Machine-learning estimates, not calculations

Crystal  Space group  Case  Theory  Result
4H-SiC  P63mc  O on C's site next to interstitial Na  ML-estimated DFT-HSE06  Eb (energy released on pairing) for (O_C-Na_i)^{•••} formed from O_C^{••} + Na_i^{•} -0.95 eV
diamond-cubic Ge  Fd-3m  Cl on Ge's site next to interstitial H  surrogate DFT-HSE06  Eb (energy released on pairing) for Fermi energy at the conduction band edge 1.67 eV
α-quartz SiO2  P3221  F on O's site next to Y on Si's site  ML-estimated DFT-HSE06  Eb (energy released on pairing) for (F_O-Y_Si)^{×} formed from F_O^{•} + Y_Si′ 2.81 eV
ferroelectric orthorhombic hafnium(IV) oxide  -  Li–Lu defect pair (Li_Hf–Lu_Hf)  ML-DFT-HSE06  Eb (energy released on pairing) for Fermi energy at the conduction band edge -0.36 eV
theta-aluminum(III) oxide  -  Nb–Na defect pair (Nb_Al–Na_i)  ML-DFT-HSE06  Eb (energy released on pairing) for Fermi energy at the conduction band edge 0.95 eV
Si (elemental silicon)  -  Hf-vacancy complex (Hf_Si–V_Si)  ML-estimated DFT-HSE06  Eb (energy released on pairing) for Fermi energy at the conduction band edge 1.88 eV
monoclinic ZrO2  P21/c  Al on Zr's site next to interstitial Li  estimated DFT-HSE06  Eb (energy released on pairing) for (Al_Zr-Li_i)^{•} formed from Al_Zr^{×} + Li_i^{•} 0.75 eV
GaAs (gallium monoarsenide)  -  Na–Y defect pair (Na_Ga–Y_Ga)  ML-predicted DFT-HSE06  Eb (energy released on pairing) for (Na_Ga-Y_Ga)^{×} formed from Na_Ga^{×} + Y_Ga^{×} 0.15 eV